Surrogate-model predictions

With surrogate r2SCAN+rVV10, we obtain for the P63/mmc ScTe (10-13)/P-3m1 SrZn2P2 (0001) interface (remark: this method failed a lab check: work of separation) a W_sep of 1.3 J/m².

With surrogate r2SCAN+rVV10, we obtain for the P42/nmc HgI2 (001)/Immm RbO (001) interface a W_sep of 0.3 J/m².

With surrogate r2SCAN+rVV10, we obtain for the I-43d Cu15Si4 (110)/P63/mmc Ru (10-11) interface a W_sep of 4.6 J/m².

With surrogate r2SCAN+rVV10, we obtain for I-42d AgInSe2(110) on P42/mnm TiO2(101) a W_sep of 0.4 J/m².

Calculations on the Im-3m Nb (100)/Pm-3m ZrRh3 (111) interface with surrogate r2SCAN+rVV10 yield a W_sep of 4.4 J/m².

Calculations on the Pm-3m YMg (110)/Fm-3m Cu (100) interface with surrogate r2SCAN+rVV10 yield a W_sep of 2.7 J/m².

With surrogate r2SCAN+rVV10, we obtain for P-3m1 Ag2F(10-10) on I4/mmm ZrAl3(001) a W_sep of 3 J/m².

Calculations on the Pm-3m LuMg (110)/Pnma ZrPtGe (101) interface with surrogate r2SCAN+rVV10 yield a W_sep of 3.1 J/m².

With surrogate r2SCAN+rVV10, we obtain for the Im-3m Na (110)/Fm-3m MgO (100) interface (remark: this method failed a lab check: work of separation) a W_sep of 0.2 J/m².

Calculations on the P-4m2 AlGaAs2 (112) [zincblende (110)]/P63mc GaN (11-20) interface with surrogate r2SCAN+rVV10 yield a W_sep of 1.3 J/m².

Calculations on the Fm-3m Ni (100)/I-42m Cu2HgGeS4 (103) interface with surrogate r2SCAN+rVV10 (remark: this method failed a lab check: work of separation) yield a W_sep of 2.6 J/m².

With surrogate r2SCAN+rVV10, we obtain for the Fm-3m SrS (100)/Fdd2 Sr3As4 (110) interface a W_sep of 0.5 J/m².

Calculations on I4/m Nb5Se4(100) on P21/c Ba3As14(010) with surrogate r2SCAN+rVV10 (remark: this method failed a lab check: work of separation) yield a W_sep of 0.9 J/m².

With surrogate r2SCAN+rVV10, we obtain for corundum-structured Al2O3 (11−20) covered by Zn (0001) (remark: this method failed a lab check: a work of adhesion's change between two substrates) a W_sep of 0.7 J/m².

With surrogate r2SCAN+rVV10, we obtain for the R-3m PtCoO2 (01-12)/R-3m Bi2Se3 (0001) interface (remark: this method failed a lab check: work of separation) a W_sep of 0.6 J/m².

Calculations on the Pmmn Cu3Sn (100)/I4122 CdAs2 (110) interface with surrogate r2SCAN+rVV10 (remark: this method failed a lab check: work of separation) yield a W_sep of 1.1 J/m².

With surrogate r2SCAN+rVV10, we obtain for the I4/mcm W5Si3 (110)/P63/mmc Pr (0001) interface a W_sep of 3.1 J/m².

With surrogate r2SCAN+rVV10, we obtain for the R3m InSe (0001)/C2/c LaNbO4 (22-1) interface a W_sep of 0.4 J/m².

With surrogate r2SCAN+rVV10, we obtain for I4/mmm NbPd3(001) on Fm-3m Co2MnGa(100) a W_sep of 5.6 J/m².

With surrogate r2SCAN+rVV10, we obtain for P63/mmc V2AlC(0001) on P3121 AlPO4(0001) (remark: this method failed a lab check: work of separation) a W_sep of 2.3 J/m².

Calculations on quartz-structured GeO2 (0001) covered by Pb (001) with surrogate r2SCAN+rVV10 (remark: this method failed a lab check: a work of adhesion's change between two substrates) yield a W_sep of 0.4 J/m².

Calculations on the P6/mmm TaB2 (0001)/P-62m NaO (0001) interface with surrogate r2SCAN+rVV10 (remark: this method failed a lab check: work of separation) yield a W_sep of 2.8 J/m².

With surrogate r2SCAN+rVV10, we obtain for Pm-3m HfRu(111) on Pbcn W2C(010) a W_sep of 5 J/m².

With surrogate r2SCAN+rVV10, we obtain for Pnma HfSi(001) on P63mc CdS(11-20) (remark: this method failed a lab check: work of separation) a W_sep of 1.1 J/m².

With surrogate r2SCAN+rVV10, we obtain for Fd-3m YRh2(110) on Cmcm Hf3AlN(010) a W_sep of 4.6 J/m².

With surrogate r2SCAN+rVV10, we obtain for the Pm-3n Mo3Ga (110)/Pm-3m NiAl (110) interface a W_sep of 4.3 J/m².

With surrogate r2SCAN+rVV10, we obtain for the R-3m MgB9N (0001)/R-3 CaSnO3 (0001) interface a W_sep of 0.9 J/m².

Calculations on the Im-3m Mo (110)/Fd-3m LiGa (110) interface with surrogate r2SCAN+rVV10 yield a W_sep of 3.5 J/m².

Calculations on the I4/mcm Zr2Ni (211)/P63/mmc WB2 (0001) interface with surrogate r2SCAN+rVV10 yield a W_sep of 5.3 J/m².

Calculations on the P63/mmc Ti3Al (20-21)/P-4m2 InGaAs2 (100) [zincblende (110)] interface with surrogate r2SCAN+rVV10 (remark: this method failed a lab check: work of separation) yield a W_sep of 2.4 J/m².

With surrogate r2SCAN+rVV10, we obtain for the Pmmn TaNi3 (010)/F-43m AlSb (110) interface (remark: this method failed a lab check: work of separation) a W_sep of 3.1 J/m².

Calculations on the I4/mmm In (001)/P6/mmm ScB2 (10-11) interface with surrogate r2SCAN+rVV10 yield a W_sep of 1.7 J/m².